Surrogate-model predictions (not simulated directly)

Pd2In2Al (space group P-3m1) by ML-r²SCAN => visible light transmission (VLT) through a 10 nm film 23 %
Mn2Ni3Fe (space group P-3m1) by ML-r²SCAN => visible light transmission (VLT) through a 10 nm film 27 %